# Approximate values from a learned model (not calculations)

| formula | method | interface energy [J/m²] |
|---|---|---|
| InAlAs2(110) covered by HfIr3 | ML-r2SCAN meta-GGA | 0.82 |
| AlP(110) covered by Ni3Sn4 | ML-r2SCAN meta-GGA | 1.09 |